Predictions of a model fitted to DFT for materials that may not exist (not first-principles results).

an ML model of a dielectric-dependent hybrid + spin-orbit coupling run on CaSnO₃/K₀.₅Ag₀.₅SbO₃ on NdScO₃(001) (remark: this method failed a lab check) finished: hole barrier from the first layer into the second = -1.21 eV